# Neural-network predictions (not first-principles results)

We ran ML-r2SCAN with hybrid band edges on a-Ho0.8Sr0.2O1.4/InGaP2 (remark: a learned potential made the glass; this method failed a lab check; 4f levels left out) and found that its conduction-band edge of Ho0.8Sr0.2O1.4 above that of InGaP2 is 1.53 eV.
When a-Hf0.9B0.1O1.42N0.35/Ge7Sn is calculated with ML-r2SCAN with hybrid band edges (remark: a learned potential made the glass; this method failed a lab check), the conduction-band edge of Hf0.9B0.1O1.42N0.35 above that of Ge7Sn is 2.70 eV.
When a-B0.5Ga0.5O0.91N0.39/GaP is calculated with ML-r2SCAN with hybrid band edges (remark: a learned potential made the glass; this method failed a lab check), the conduction-band edge of B0.5Ga0.5O0.91N0.39 above that of GaP is 1.21 eV.
When a-In0.7Ti0.3ON0.43/Si3Ge is calculated with ML-r2SCAN with hybrid band edges (remark: a learned potential made the glass; this method failed a lab check), the conduction-band edge of In0.7Ti0.3O1N0.43 above that of Si3Ge is -0.57 eV.
When a-Si0.7Y0.3O1.59N0.18/4H-SiC is calculated with ML-r2SCAN with hybrid band edges (remark: a learned potential made the glass; this method failed a lab check), the conduction-band edge of Si0.7Y0.3O1.59N0.18 above that of 4H-SiC is 2.02 eV.
When amorphous Zr0.8Sc0.2O1.38N0.35 on monolayer WSe2 is calculated with ML-r2SCAN with hybrid band edges (remark: a learned potential made the glass; this method failed a lab check), the conduction-band edge of Zr0.8Sc0.2O1.38N0.35 above that of WSe2 is 1.11 eV.
We ran ML-r2SCAN with hybrid band edges on amorphous Hf0.9Zn0.1O1.9 on monolayer WS2 (remark: a learned potential made the glass; this method failed a lab check) and found that its conduction-band edge of Hf0.9Zn0.1O1.9 above that of WS2 is 1.91 eV.
When a-Ni0.8Ba0.2O/Ge is calculated with ML-r2SCAN with hybrid band edges (remark: a learned potential made the glass; this method failed a lab check), the conduction-band edge of Ni0.8Ba0.2O1 above that of Ge is 1.92 eV.
When a-Zr0.6Nb0.4O2.2/InP is calculated with ML-r2SCAN with hybrid band edges (remark: a learned potential made the glass; this method failed a lab check), the conduction-band edge of Zr0.6Nb0.4O2.2 above that of InP is 1.58 eV.
We ran ML-r2SCAN with hybrid band edges on a-Nb0.8Sb0.2O2.5/4H-SiC (remark: a learned potential made the glass; this method failed a lab check) and found that its conduction-band edge of Nb0.8Sb0.2O2.5 above that of 4H-SiC is -0.01 eV.
When a-Si0.6Pr0.4O1.8/ML WS2 is calculated with ML-r2SCAN with hybrid band edges (remark: a learned potential made the glass; this method failed a lab check; 4f levels left out), the conduction-band edge of Si0.6Pr0.4O1.8 above that of WS2 is 2.67 eV.
We ran ML-r2SCAN with hybrid band edges on a-Al2O3/ML WS2 (remark: a learned potential made the glass; this method failed a lab check) and found that its conduction-band edge of Al2O3 above that of WS2 is 1.79 eV.
When a-Pr0.7Mg0.3O0.98N0.25/GaP is calculated with ML-r2SCAN with hybrid band edges (remark: a learned potential made the glass; this method failed a lab check; 4f levels left out), the conduction-band edge of Pr0.7Mg0.3O0.98N0.25 above that of GaP is 0.63 eV.
When a-Hf2Nb2O9/Si is calculated with ML-r2SCAN with hybrid band edges (remark: a learned potential made the glass; this method failed a lab check), the conduction-band edge of Hf2Nb2O9 above that of Si is 0.48 eV.
When amorphous Mg0.8P0.2O1.3 on SiGe3 is calculated with ML-r2SCAN with hybrid band edges (remark: a learned potential made the glass; this method failed a lab check), the conduction-band edge of Mg0.8P0.2O1.3 above that of SiGe3 is 2.85 eV.
When a-Hf0.8Ho0.2O1.9/GaN is calculated with ML-r2SCAN with hybrid band edges (remark: a learned potential made the glass; this method failed a lab check; 4f levels left out), the conduction-band edge of Hf0.8Ho0.2O1.9 above that of GaN is 1.82 eV.
When a-V0.9Al0.1O2.4/Ge is calculated with ML-r2SCAN with hybrid band edges (remark: a learned potential made the glass; this method failed a lab check), the conduction-band edge of V0.9Al0.1O2.4 above that of Ge is 1.04 eV.
When amorphous Ta0.8Hf0.2O2.4 on Si is calculated with ML-r2SCAN with hybrid band edges (remark: a learned potential made the glass; this method failed a lab check), the conduction-band edge of Ta0.8Hf0.2O2.4 above that of Si is 0.73 eV.
We ran ML-r2SCAN with hybrid band edges on a-Nb0.6Ge0.4O2.3/Ge7Sn (remark: a learned potential made the glass; this method failed a lab check) and found that its conduction-band edge of Nb0.6Ge0.4O2.3 above that of Ge7Sn is 1.74 eV.
When amorphous Zr0.8Sr0.2O1.1N0.47 on GaN is calculated with ML-r2SCAN with hybrid band edges (remark: a learned potential made the glass; this method failed a lab check), the conduction-band edge of Zr0.8Sr0.2O1.1N0.47 above that of GaN is 1.13 eV.
We ran ML-r2SCAN with hybrid band edges on a-Sc0.6Y0.4O1.5/Ge (remark: a learned potential made the glass; this method failed a lab check) and found that its conduction-band edge of Sc0.6Y0.4O1.5 above that of Ge is 2.68 eV.
We ran ML-r2SCAN with hybrid band edges on a-Al0.8Er0.2O1.5/GaAs (remark: a learned potential made the glass; this method failed a lab check; 4f levels left out) and found that its conduction-band edge of Al0.8Er0.2O1.5 above that of GaAs is 2.21 eV.
We ran ML-r2SCAN with hybrid band edges on a-Y0.6Ga0.4O1.5/Si (remark: a learned potential made the glass; this method failed a lab check) and found that its conduction-band edge of Y0.6Ga0.4O1.5 above that of Si is 1.01 eV.
We ran ML-r2SCAN with hybrid band edges on a-BeO/3C-SiC (remark: a learned potential made the glass; this method failed a lab check) and found that its conduction-band edge of BeO above that of 3C-SiC is 4.11 eV.